These notes report only estimates from a machine-learned model of what the named methods would give, not calculations or measurements. Some random noise has been added.

Based on surrogate r2SCAN+rVV10, the relaxed separation work for the Tl (0001)-on-Ti<sub>2</sub>N (110) interface carrying oxygen at an areal density of 9.5 nm^-2 (remark: this method has passed no lab check, and failed one on pairs that react) is estimated at 0.56 J/m^2.
At the surrogate r2SCAN meta-GGA level, the relaxed separation work (lower of the values for leaving the impurity on the film or on the substrate) for Ir (111) in contact with RuO<sub>2</sub> (101) across an interface containing 5.1e14 chlorine atoms per square centimetre (remark: not checked against measurements) is 0.22 J/m^2.
The surrogate r2SCAN+rVV10 value of the relaxed work of adhesion for the TiAl (101)/La<sub>2</sub>SiO<sub>5</sub> (-101) interface after the addition of 2/3 ML of carbon (remark: this method failed a lab check: a work of adhesion's change between two substrates) is about 1.0 J/m^2.
When the Al (111)-on-AlF<sub>3</sub> (01-12) interface carrying fluorine at a dose of 6.2e14 cm^-2 (remark: not checked against measurements) is treated with surrogate r2SCAN meta-GGA, the relaxed adhesion energy (work per area to split the interface, minimized over which surface keeps the impurity) is 1.4 J/m^2.
Surrogate r2SCAN+rVV10 interfacial work of separation (both surfaces relaxed, impurity retained by the one that binds it more strongly) for Pd (111) deposited over magnesium at 10.6 atoms per nm² on Mo<sub>2</sub>C (101) (remark: this method has passed no lab check, and failed one on pairs that react): 3.2 J/m^2.
Question: For TiN (001) on YTaO<sub>4</sub> (010) with sulfur at 0.17 monolayer coverage where the two meet (remark: not checked against measurements), what is the separation energy per unit area (after relaxation, impurity kept on the side that minimizes the energy) in surrogate r2SCAN meta-GGA? Answer: about 0.10 J/m^2.
[surrogate r2SCAN meta-GGA] The relaxed work of separation for an interface holding 3/4 ML of oxygen between In (101) and β-gallia-type Al<sub>2</sub>O<sub>3</sub> (100) (remark: not checked against measurements) is about 0.3 J/m^2.
Next is Ni (111) on Ta-terminated tungsten carbide-type TaN (0001) with aluminum at 3.0 atoms per nm² between them (remark: not checked against measurements), where surrogate r2SCAN meta-GGA puts the work of separation (relaxed separated slabs minus the joined interface, per unit area, with the impurity on its preferred side) at about 5.6 J/m^2.
